# Estimates from a network trained on simulations for known or invented materials

Ca/ZnTe(110) Schottky junction
functional: ML-DFT (r2SCAN)
interface energy: -3.84 J/m²

Li/AlGaN2(10-10) Schottky junction
functional: ML-DFT (r2SCAN)
interface energy: -0.11 J/m²

Y5Si3/GaN(000-1) Schottky junction
functional: ML-DFT (r2SCAN)
interface energy: 0.26 J/m²

TiNi3 on O-terminated diamond(001)
functional: ML-DFT (r2SCAN)
interface energy: -3.13 J/m²